Estimated by a model fitted to DFT

β-Ga₂O₃, Zr_Ga-F_O associate by ML-estimated HSE06 => Eb ((F_O-Zr_Ga)⁺² formed from F_O⁺¹ + Zr_Ga⁺¹, positive = bound) -0.62 eV
A-type La₂O₃, Ca_La-Ca_La associate by surrogate HSE06 (remark: shallow levels aren't counted) => transition level ε(0/-2) measured from the VBM 0.97 eV
4H-SiC [P6₃mc], Nᵢ-Clᵢ associate by ML-predicted HSE06 (remark: shallow levels aren't counted) => transition level ε(+2/+1) measured from the VBM 0.76 eV
rutile GeO₂ [P4₂/mnm], Mg_Ge-As_Ge associate by ML-HSE06 (remark: shallow levels aren't counted) => transition level ε(+1/0) measured from the VBM 0.47 eV
hafnon (HfSiO₄), Kᵢ-B_Hf associate by estimated HSE06 => Eb (Fermi energy at the valence band edge, positive = bound) 0.87 eV
wurtzite ZnO, Feᵢ-V_Zn associate by surrogate HSE06 => Eb ((V_Zn-Feᵢ)⁺² formed from V_Zn⁰ + Feᵢ⁺², positive = bound) 3.6 eV
wurtzite AlN [P6₃mc], N_Al-Be_Al associate by estimated HSE06 => Eb ((Be_Al-N_Al)⁺¹ formed from Be_Al⁻¹ + N_Al⁺², positive = bound) 1.63 eV
monoclinic HfO₂ [P2₁/c], F_O-Ag_Hf associate by ML-predicted HSE06 (remark: shallow levels aren't counted) => transition level ε(+1/0) measured from the VBM 0.61 eV
ordered crystalline InGaZnO₄ [P2/m], interstitial Ti (Tiᵢ) diffusion, q = +2 by surrogate r2SCAN => migration barrier 1.11 eV
monoclinic ZrO₂, Ti_Zr-As_O associate by estimated HSE06 => Eb ((As_O-Ti_Zr)⁺⁵ formed from As_O⁺⁵ + Ti_Zr⁰, positive = bound) 1.19 eV
2H-MoS₂, W_Mo-Nb_Mo associate by ML-predicted HSE06 => Eb ((Nb_Mo-W_Mo)⁻¹ formed from Nb_Mo⁻¹ + W_Mo⁰, positive = bound) -0.13 eV
rutile SnO₂ [P4₂/mnm], interstitial C (Cᵢ) diffusion, q = +2 by ML-predicted HSE06 => migration barrier 1.32 eV
α-quartz SiO₂, Oᵢ-Y_Si associate by ML-HSE06 => Eb ((Y_Si-Oᵢ)⁰ formed from Y_Si⁰ + Oᵢ⁰, positive = bound) 1.9 eV
cubic Y2O3 [Ia-3], Ca on Y's site next to Li on Y's site by estimated HSE06 => Eb ((Ca_Y-Li_Y)⁰ formed from Ca_Y⁻¹ + Li_Y⁺¹, positive = bound) 0.89 eV
tetragonal SrTiO₃ [I4/mcm], migration of the I_O–V_O pair, q = +3 by surrogate r2SCAN => migration barrier 1.25 eV
Mo [Im-3m], Nb migration by the vacancy mechanism, bcc, on Mo's site, paired with a vacancy of Mo by surrogate r2SCAN => migration barrier 1.5 eV
zincblende Si₀.₅Ge₀.₅ [F-43m], Sn_Ge-Pt_Ge associate, alloy with ordered site occupancy by ML-estimated HSE06 => Eb ((Pt_Ge-Sn_Ge)⁺¹ formed from Pt_Ge⁺¹ + Sn_Ge⁰, positive = bound) 0.09 eV
zincblende ZnSe, Cl_Se-As_Se associate by ML-estimated HSE06 => Eb (neutral defects, positive = bound) 2.42 eV
rocksalt MgO, Zr_Mg-P_O associate by ML-predicted HSE06 (remark: shallow levels aren't counted) => transition level ε(+1/0) measured from the VBM 5.35 eV
zincblende GaAs [F-43m], Zr_Ga-Zn_Ga associate by estimated HSE06 => Eb ((Zn_Ga-Zr_Ga)⁰ formed from Zn_Ga⁻¹ + Zr_Ga⁺¹, positive = bound) 0.32 eV
theta-Al₂O₃, Hf_Al-B_Al associate by ML-estimated HSE06 (remark: shallow levels aren't counted) => transition level ε(0/-1) measured down from the CBM 1.04 eV
c-Si, vanadium at an interstitial site paired with substitutional Bi by ML-predicted HSE06 => Eb ((Bi_Si-vanadiumᵢ)⁰ formed from Bi_Si⁰ + vanadiumᵢ⁰, positive = bound) 0.55 eV
wurtzite GaN, Gaᵢ-V_N associate by ML-estimated HSE06 (remark: shallow levels aren't counted) => transition level ε(+3/+2) measured from the VBM 1.19 eV
wurtzite BeO [P6₃mc], migration of the Ga_Be–V_Be pair, q = -1 by estimated r2SCAN => migration barrier 2.03 eV
diamond-cubic Ge [Fd-3m], migration of the Na_Ge–V_Ge pair, q = -1 by ML-r2SCAN => migration barrier 1.9 eV
Cu2O [Pn-3m], Y migration by the interstitial mechanism, cuprite, charge +3 by ML-predicted HSE06 => migration barrier 0.59 eV
In2O3 [Ia-3], Mo migration by the interstitial mechanism, bixbyite, charge +1 by ML-estimated r2SCAN => migration barrier 1.36 eV
sinoite (Si₂N₂O), Naᵢ-V_O associate by ML-predicted HSE06 => Eb ((V_O-Naᵢ)⁰ formed from V_O⁻¹ + Naᵢ⁺¹, positive = bound) 2.19 eV
β-Si₃N₄ [P6₃/m], V_N-La_Si associate by ML-estimated HSE06 => Eb ((La_Si-V_N)⁺² formed from La_Si⁺¹ + V_N⁺¹, positive = bound) 4.32 eV
BN [F-43m], Y migration by the vacancy mechanism, zinc-blende, on B's site, paired with a vacancy of B, charge -3 by surrogate r2SCAN => migration barrier 3.74 eV
cubic ZnTe, Si_Zn-Ge_Zn associate by ML-estimated HSE06 (remark: shallow levels aren't counted) => transition level ε(+4/+2) measured from the VBM 0.18 eV
cubic BAs [F-43m], Nᵢ-Mnᵢ associate by ML-HSE06 => Eb ((Mnᵢ-Nᵢ)⁰ formed from Mnᵢ⁺¹ + Nᵢ⁻¹, positive = bound) 1.81 eV